Estimates from a network trained on simulations for possibly hypothetical materials

Crystal  Functional  Equilibrium interfacial distance d0 [Å]
Sr(111) bonded to TiAl-terminated Ti3AlN(111)  ML-r2SCAN+rVV10  2.79
Ag(001) on ZnAl2O4(001) (spinel structure)  ML-r2SCAN+rVV10  2.42
Re(0001) bonded to SrO-terminated SrTiO3(001)  ML-r2SCAN+rVV10  2.50
Cu(001) bonded to NaF(110)  ML-r2SCAN+rVV10  2.34
Ru(0001) bonded to Mo2N(001)  ML-r2SCAN+rVV10  2.19
NiAl(110) bonded to TiO2-terminated SrTiO3(001)  ML-r2SCAN+rVV10  2.08
Mo(110) bonded to InTaO4(−111)  ML-r2SCAN+rVV10  1.39
Cd(0001) bonded to C54-structured TiSi2(001)  ML-r2SCAN+rVV10  2.53